Estimates from a network trained on simulations for real and hypothetical materials.

## amorphous Si75La25 oxynitride with 38% N
ML-HSE06 results
remark: a learned potential made the glass
estimated band gap Eg including band-tail states: 4.36 eV

## RbLa(SeO3)2 in C2/c
ML-r2SCAN+rVV10 results
G: 19.6 GPa

## Lu4Hf3MgSe13 in P321
ML-r2SCAN and HSE06 results
static dielectric constant ε0: 18.3

## Ba2CoO2F2 in I4/mmm
ML-HSE06 results
valence-band hole effective mass: 1.16 mₑ

## Sc7Ge2S6 in Fm-3m
ML-r2SCAN+rVV10, from the Fermi surface results
average unscreened plasma frequency: 3.35 eV

## amorphous GaAsSbTeSe (atomic ratio Ga:As:Sb:Te:Se = 8:32:26:24:10)
ML-r2SCAN+D3 results
remark: a learned potential made the glass
energy of formation: -0.03 eV/atom

## β-In0.5Al0.5GaO3–β-Al1.25In0.5Ga0.25O3 heterointerface, pseudomorphic on β-In0.5Ga1.5O3(001)
an ML model of a dielectric-dependent hybrid+SOC results
remark: this method failed a lab check
valence-band edge of the first layer above that of the second layer: 0.36 eV

## Bi4Te5 in P4/mmm
ML-r2SCAN+rVV10 results
estimated band gap Eg: 0.00 eV

## Y3Si5 on Ga2AsP(001)
ML-r²SCAN results
interfacial energy per unit area (γ_int): -0.08 J/m2

## Mn4AgZn5 in P4/mmm
ML-r²SCAN results
G: 45.4 GPa

## amorphous La0.7Sc0.3Se1.5/InGaAs2
ML-r2SCAN with hybrid band edges results
remark: a learned potential made the glass; this method failed a lab check
conduction-band edge of the insulator above that of the semiconductor: 1.94 eV

## Sc3CuSnS7 in P63, Cl on S's site
ML-HSE06 results
remark: further charges may be stable
E(1-/0) - E_VBM: 1.77 eV

## amorphous Zn–W–Ga–O (23.4 at.% Zn, 8.3 at.% W, 7.9 at.% Ga and 60.3 at.% O)
ML-r2SCAN+rVV10 results
remark: a learned potential made the glass
density ρ: 5.83 g/cc

## amorphous FeTaB (atomic ratio Fe:Ta:B = 63:8:29)
ML-r²SCAN results
remark: a learned potential made the glass
formation energy E_f: -0.03 eV/atom

## KRuIr3As4 in Pma2
ML-r²SCAN results
ΔEf: -0.36 eV/atom

## Pd3As(111) surface in Pm-3m
ML-r²SCAN results
surface energy per unit area: 0.91 J/m2